Approximate values from a learned model for possibly hypothetical materials (not first-principles results):

When ThO2(110) deposited on ZnAl2O4(100) is calculated with ML-r²SCAN+rVV10 with HSE06 band edges, the VBO (ThO2 relative to ZnAl2O4) is 0.7 eV. When the point defect Cl_i in SrSb2Cl12 [P-1] is calculated with ML-HSE06 (remark: further charges may be stable), the E(+/0) - E_VBM is 1.8 eV. When Ca2CoSi [R3m] is calculated with ML-r²SCAN+rVV10, the predicted E_gap is 0.0 eV. When the point defect V_S in InS [I4/mcm] (in the growth that favours it most) is calculated with ML-r²SCAN with HSE06 band edges (remark: further charges may be stable), the defect formation energy with EF halfway between the VBM and CBM is 0.8 eV. When the CdS0.25Te0.75/Hg0.625Cd0.375S0.0625Te0.9375 heterojunction on a (001) Hg0.1875Zn0.25Cd0.4375Mg0.125Te substrate is calculated with ML-HSE06 + spin-orbit coupling (remark: this method failed a lab check), the CBO (Hg0.625Cd0.375S0.0625Te0.9375 relative to CdS0.25Te0.75) is -0.6 eV. We ran an ML model of a dielectric-dependent hybrid + spin-orbit coupling on the SrSnO3/NaSbO3 heterojunction on a (001) SrHfO3 substrate (remark: this method failed a lab check) and found that its VBO (SrSnO3 relative to NaSbO3) is -0.2 eV. We ran ML-r2SCAN on Y2(CN2)NCl [Cmmm] and found that its direction-averaged phonon thermal conductivity of the isotopically pure crystal at 300 K from the Boltzmann transport equation with r2SCAN is 5 W m-1 K-1. When ErZr3FeCo3Si6 [Pmmn] is calculated with ML-PBEsol, the bulk modulus is 170 GPa. We ran ML-r2SCAN on Pt3Y/ZrO2, interfacial oxygen 2 nm⁻² (remark: a learned potential made the glass) and found that its unrelaxed work of separation is 3.3 J/m^2. We ran ML-r2SCAN on Au2GaPt [Pmmn] and found that its plasma energy is 6.3 eV. We ran ML-r2SCAN on Bi in the Ni matrix (T = 550 K) and found that its Gibbs free energy of grain boundary segregation is -1.2 eV. When Ca24N8H [P2] is calculated with ML-r²SCAN+rVV10, the shear modulus of elasticity is 14 GPa.